# Learned estimates of DFT results for possibly hypothetical materials (not calculations)

Q: What does ML-r²SCAN with HSE06 band edges give for the interface between Sc3Si5 and 4H-SiC(0001) (remark: this method failed a lab check)?
A: The n-type barrier height is 1.22 eV.